# A fitted model's guesses (not first-principles results)

| compound | space group | system | method | remark | result |
|---|---|---|---|---|---|
| YOCl(001) | Pmmn | from the bulk band edges | ML-r²SCAN+rVV10 | - | ionization potential (IP) 8.21 eV |
| TiBN2 | Pmc2_1 | - | ML-DFT (r2SCAN) | - | bulk modulus B 274 GPa |
| PrSF(210) | P4/nmm | from the bulk band edges | ML-hybrid DFT (HSE06) | 4f levels left out | ionization potential (IP) 5.85 eV |
| Sc3MgZr2 intermetallic | P4/mmm | - | ML-PBEsol+SOC | - | room-temperature resistivity 72 μΩ·cm |
| β-Al0.75In0.25GaO3/β-Al0.5Ga1.5O3 on β-Al0.25Ga1.75O3(001) | - | - | an ML model of a dielectric-dependent hybrid+SOC | this method failed a lab check | CBM of β-Al0.5Ga1.5O3 relative to β-Al0.75In0.25GaO3 -0.04 eV |
| P4_2/n Ag4SiO4(110)/C2/m SrBi2O4(100) interface, coincidence cell 2 | - | - | ML-r²SCAN+rVV10 | this method failed a lab check | work of separation 0.74 J/m^2 |
| MoSe(AsSe4) | Pna2_1 | (013) facet, from the bulk band edges | ML-hybrid DFT (HSE06) | - | ionization potential (IP) 5.60 eV |
| VMnFe5Co intermetallic | C2/m | Co–Mn antisite pair, charge: 0 | ML-DFT (r2SCAN) | - | antisite pair formation energy (nearby sites) -0.21 eV |
| Y3ScIn3GaO12 | Pnma | - | ML-HSE06, on the structure from r²SCAN | - | ε∞ (HSE06) 4.00 |
| junction between Ge and Si0.40625Ge0.59375 on a (001) Si0.5Ge0.5 substrate | - | - | ML-HSE06+SOC | this method failed a lab check | VBM of Ge relative to Si0.40625Ge0.59375 0.43 eV |
| amorphous MgSrOxNy (Mg:Sr = 78:22, O:N = 90:10) | - | - | ML-DFT (r2SCAN) | a learned potential made the glass | estimated band gap (tail states included) 2.41 eV |
| Mn3ZnS4 (manganese zinc sulfide) | P1 | - | ML-DFT (r2SCAN) | - | electronic dielectric constant 5.65 |
| Cu4Te2SeS | I-42m | - | ML-r²SCAN+rVV10 | - | estimated energy gap 0.00 eV |
| GeC | P3m1 | - | ML-DFT (r2SCAN) | - | direction-averaged coefficient of linear thermal expansion (CLTE) at 300 K 3.2 ppm/°C |
| TiS2 contact to single-layer PtS2 | - | - | ML-r²SCAN+rVV10 with HSE06 band edges | this method failed a lab check | Schottky barrier Φn 1.56 eV |
| Hf4N (hafnium nitride) | Pm-3m | (100) facet | ML-DFT (r2SCAN) | - | E_vac − EF 3.64 eV |